Machine-learning estimates, not calculations

formula  functional  remark  work of separation [J/m²]
cubic LaN(100) with a tetragonal FePt(100) overlayer  ML-estimated r2SCAN+rVV10  this method failed a lab check: work of separation  3
tetragonal V8N(100) with a tetragonal BaNb4O6(001) overlayer  ML-estimated r2SCAN+rVV10  -  2.7
cubic TmMg(100) with a cubic YPt3(110) overlayer  ML-estimated r2SCAN+rVV10  -  4.6
bcc Nb(100) with a hexagonal ScB2(0001) overlayer  ML-estimated r2SCAN+rVV10  -  6.5